# Neural-network predictions for materials that may not exist (not first-principles results)

When PdP2O6 [Pmna] is calculated with ML-r²SCAN + spin-orbit coupling, the conduction-band spin-splitting coefficient α is 0.0000 eV Å.